Compound & Symmetry & Functional & Mean sound speed [km/s] \\
\hline
BaGeAs2O8 & C2/m, #12 & ML-r2SCAN meta-GGA & 3.42 \\
Ba2Ge2C3 & C2/m, #12 & ML-r2SCAN meta-GGA & 2.64 \\